Machine-learning estimates, not calculations

1. monoclinic HfO2 (space group P21/c), Se on O's site next to interstitial C: ML-predicted HSE06 (remark: shallow levels aren't counted) (0/2−) charge transition level above the VBM 3.74 eV
2. α-Al2O3 (space group R-3c), La on Al's site next to Mo on Al's site: ML-predicted HSE06 (remark: shallow levels aren't counted) (+/0) charge transition level above the VBM 4.41 eV
3. alpha-quartz SiO2, F incorporated on the O sublattice neighboring Li incorporated on the Si sublattice: ML-HSE06 (remark: shallow levels aren't counted) acceptor ionization energy (0/−) 2.52 eV